Approximate values from a learned model for materials that may not exist (not simulated directly):

ML-r2SCAN+rVV10 run on Sn(101) contact to ZrSe3 monolayer finished: unrelaxed interfacial cleavage energy = 0.73 J/m²
ML-r2SCAN+rVV10 run on monolayer WSSe (S side down) on Cu(111) finished: unrelaxed interfacial cleavage energy = 0.84 J/m²
ML-r2SCAN+rVV10 run on Sn(101) contact to BiOI monolayer finished: unrelaxed interfacial cleavage energy = 0.27 J/m²
ML-r2SCAN+rVV10 run on Mo(111) contact to SnSe monolayer finished: unrelaxed interfacial cleavage energy = 3.84 J/m²
ML-r2SCAN+rVV10 run on Co(0001) contact to arsenene monolayer finished: unrelaxed interfacial cleavage energy = 1.54 J/m²
ML-r2SCAN+rVV10 run on Ga(010) contact to ZrSe3 monolayer finished: unrelaxed interfacial cleavage energy = 1.26 J/m²
ML-r2SCAN+rVV10 run on 1T-TaSe2 contact to HfSe2 monolayer finished: unrelaxed interfacial cleavage energy = 0.26 J/m²
ML-r2SCAN+rVV10 run on monolayer PtSe2 on Zn(10-10) finished: unrelaxed interfacial cleavage energy = 0.50 J/m²
ML-r2SCAN+rVV10 run on monolayer antimonene on Ca2N finished: unrelaxed interfacial cleavage energy = 1.77 J/m²
ML-r2SCAN+rVV10 run on Rh(110) contact to PtTe2 monolayer finished: unrelaxed interfacial cleavage energy = 2.33 J/m²
ML-r2SCAN+rVV10 run on Mo(110) contact to HfS2 monolayer finished: unrelaxed interfacial cleavage energy = 2.07 J/m²
ML-r2SCAN+rVV10 run on Mg(0001) contact to MoSe2 monolayer finished: unrelaxed interfacial cleavage energy = 0.50 J/m²
ML-r2SCAN+rVV10 run on Ti3C2Cl2 contact to phosphorene monolayer finished: unrelaxed interfacial cleavage energy = 0.26 J/m²
ML-r2SCAN+rVV10 run on Re(10-10) contact to ZrSe2 monolayer finished: unrelaxed interfacial cleavage energy = 1.93 J/m²
ML-r2SCAN+rVV10 run on Ti2CCl2 contact to ZrS3 monolayer finished: unrelaxed interfacial cleavage energy = 0.28 J/m²